Surrogate-model predictions for possibly hypothetical materials (not calculations).

[ML-r²SCAN+rVV10 with HSE06 band edges] orthorhombic Ta₃N₅(001) covered by tetragonal Ba₂ZrO₄(110): conduction band discontinuity ΔEc (positive if higher in Ba₂ZrO₄) = 0.9 eV
[ML-r²SCAN+rVV10] Hf2TeS3 in P-3m1: crystal density = 6.5 g/cm³